Rough figures, taken from calculations and perturbed at random.

The approximate r2SCAN functional places the dopant energy at the interface relative to that in bulk Al$_{0.25}$Ga$_{0.75}$As for F_i at the Al$_{0.25}$Ga$_{0.75}$As/GaAs(001) heterointerface (at a coverage of 1.56 × 10¹⁴ atoms cm⁻²) at about 0.01 eV.
Based on approximate r²SCAN+rVV10 with HSE06 band edges, the barrier height Φ$_{Bp}$ for oP$_{10}$-CrB$_4$(100)/MoSi2-type OsAl$_2$(001) (remark: this method failed a lab check: a barrier's change between two metals on one substrate) is estimated at 0.7 eV.
With approximate HSE06, the migration barrier E$_m$ in the [0 1 0] direction for interstitial Sb (Sb$_\text{i}$) diffusion in Ga$_2$O$_3$ (C2/m, β-phase, q = +3) is 1.0 eV.
Approximate HSE06 substitutional impurity energy on the gallium site in the second atomic plane of In$_{0.5}$Ga$_{0.5}$P, referenced to the principal interface site for Fe substituting for Al, Ga or In at the In$_{0.5}$Al$_{0.5}$P/In$_{0.5}$Ga$_{0.5}$P(001) interface (at a coverage of 1.55 × 10¹⁴ atoms cm⁻²): 0.01 eV.
What does approximate HSE06 give for the E(dopant in Al$_{0.25}$Ga$_{0.75}$As) − E(dopant in GaAs) of substitutional Si on the Al or Ga site at the Al$_{0.25}$Ga$_{0.75}$As/GaAs(001) heterointerface (at a coverage of 1.56 × 10¹⁴ atoms cm⁻²)? about -0.07 eV.
For a vertical BiOCl/CdI$_2$ heterostructure of monolayers, the conduction band offset E$_c$(BiOCl) − E$_c$(CdI$_2$) at the approximate r²SCAN+rVV10 with HSE06 band edges level of theory is -1.56 eV.
At the approximate HSE06 level, the (-1/-2) CTL above the VBM for a substitutional Si impurity at the Al site adjacent to an Al vacancy defect in cubic AlAs (remark: Si_Al–v_Al can rearrange into a lower defect) is about 1.52 eV.
With approximate HSE06, the metastable (-1/-2) CTL above the VBM for a substitutional P impurity at the Si site adjacent to an O vacancy defect in HfSiO$_4$ (I4$_1$/amd) is about 5.91 eV.
Applied to substitutional As adjacent to substitutional As in c-Si, approximate r2SCAN gives the (+1/0) CTL above the VBM as about 0.80 eV.
Based on approximate r²SCAN+rVV10 with HSE06 band edges, the valence band offset E$_v$(MoSe$_2$) − E$_v$(TiNBr) for a vertical TiNBr/MoSe$_2$ heterostructure of monolayers (remark: unreliable, as it has next to no gap; this method failed a lab check: barrier for holes) is estimated at about 1.5 eV.
